These calculated values have been blurred a little, so none is exact

With approximate hybrid DFT (HSE06), we obtain for F at an interstitial site neighboring Ga-site In (F_i–In_Ga) in wurtzite GaN (remark: In_Ga–F_i(+1) is lower with its parts further apart; In_Ga–F_i can rearrange into a lower defect; the host may rearrange around In_Ga–F_i(+1); F_i can rearrange into a lower defect) a binding energy (positive if they attract) (In_Ga(0) + F_i(+1) → In_Ga–F_i(+1)) of 0.23 eV.